ML-r²SCAN gives Hf₃Ni₂O₈ (C2/m, monoclinic) a r2SCAN high-frequency relative permittivity of 4.36.
ML-r²SCAN gives Rb2BeSiO4 (P21/c) an optical dielectric constant of 2.63.
ML-PBEsol gives SrGe₇N₁₀ (Pc, monoclinic) an optical dielectric constant of 5.06.
ML-HSE06 gives RbB₄CN₃ (P6̄m2, hexagonal) an optical dielectric constant of 4.69.
ML-r²SCAN gives TaYbRa₂O₆ (Fm3̄m, cubic) an optical dielectric constant of 4.47.
ML-HSE06 predicts that NiSrF₅ (C2/c, monoclinic) has an optical dielectric constant of 2.36.
ML-r2SCAN+U+rVV10 and HSE06 gives Ni₁₀Ca₃Sr₂O₂₀ (I4₁/amd, tetragonal) an optical dielectric constant of 5.18.
ML-HSE06 gives V2Al4Si5O18 (Cccm) an optical dielectric constant of 2.50.